Estimated by a model fitted to DFT

When the Sb(0001)/LiZn(111) interface is calculated with ML-predicted r²SCAN+rVV10, the separation work is 1.03 J m-2.

When the TiSi2(010) [Fddd]/PdAs2(111) interface is calculated with ML-predicted r²SCAN+rVV10, the separation work is 2.63 J m-2.

When the Sb(0001)/CaGeN2(110) interface is calculated with ML-predicted r²SCAN+rVV10 (remark: this method failed a lab check: work of separation), the separation work is 0.48 J m-2.

We ran ML-predicted r²SCAN+rVV10 on the FeSn(20-21)/Fe2B(001) interface and found that its separation work is 3.25 J m-2.

We ran ML-predicted r²SCAN+rVV10 on the BaAg2(112)/CdZnTe2(112) [zincblende (110)] interface (remark: this method failed a lab check: work of separation) and found that its separation work is 0.96 J m-2.

When P63/mmc Mo2GaC(10-12) on P42/mnm NiF2(100) is calculated with ML-predicted r²SCAN+rVV10 (remark: this method failed a lab check: work of separation), the separation work is 0.88 J m-2.

We ran ML-predicted r²SCAN+rVV10 on the LuMg(110)/LaMg3(111) interface and found that its separation work is 1.82 J m-2.

We ran ML-predicted r²SCAN+rVV10 on the Co2MnGa(110)/Sn(100) interface and found that its separation work is 2.3 J m-2.

When the RuAl(110)/PdTe(10-10) interface is calculated with ML-predicted r²SCAN+rVV10, the separation work is 2.38 J m-2.

We ran ML-predicted r²SCAN+rVV10 on Fm-3m HfO2(110) on F-43m BeS(110) and found that its separation work is 2.28 J m-2.

When the TbZn(100)/Pd4Se(001) interface is calculated with ML-predicted r²SCAN+rVV10, the separation work is 4.31 J m-2.

When the In(110)/CsN3(101) interface is calculated with ML-predicted r²SCAN+rVV10 (remark: this method failed a lab check: work of separation), the separation work is 0.31 J m-2.

When CoO-terminated PtCoO2(01−11) (delafossite type) covered by Nb(110) is calculated with ML-predicted r²SCAN+rVV10 (remark: this method has passed no lab check, and failed one on pairs that react), the ideal work of separation (W_sep) is 4.03 J m-2.

When Fe(110) on C(0001) (graphite structure) is calculated with ML-predicted r²SCAN+rVV10 (remark: this method failed its lab check), the ideal work of separation (W_sep) is 0.62 J m-2.

We ran ML-predicted r²SCAN+rVV10 on the ThOS(001)/AgInTe2(001) interface and found that its separation work is 0.45 J m-2.

We ran ML-predicted r²SCAN+rVV10 on the VN(100)/SrS2(112) interface (remark: this method failed a lab check: work of separation) and found that its separation work is 1.01 J m-2.

When I-42d AgAlSe2(101) on I-42d AgInS2(101) is calculated with ML-predicted r²SCAN+rVV10, the separation work is 0.87 J m-2.

When P42/mnm V8N(100) on Im-3m Na(100) is calculated with ML-predicted r²SCAN+rVV10, the separation work is 1.37 J m-2.

We ran ML-predicted r²SCAN+rVV10 on Pm-3m HfRu(110) on P212121 BaGeO3(001) (remark: this method failed a lab check: work of separation) and found that its separation work is 1.62 J m-2.

We ran ML-predicted r²SCAN+rVV10 on Pm-3m RuAl(110) on P42/mnm CoGa3(111) and found that its separation work is 3.2 J m-2.

When the CuAu3(100)/K2MgH4(001) interface is calculated with ML-predicted r²SCAN+rVV10 (remark: this method failed a lab check: work of separation), the separation work is 1.04 J m-2.

We ran ML-predicted r²SCAN+rVV10 on the ZrS(001)/PtSi(011) interface and found that its separation work is 1.09 J m-2.

When the BaNbO3(100)/BaNb4O6(001) interface is calculated with ML-predicted r²SCAN+rVV10, the separation work is 2.98 J m-2.

When the Mo3Si(111)/Pb(100) interface is calculated with ML-predicted r²SCAN+rVV10, the separation work is 2.39 J m-2.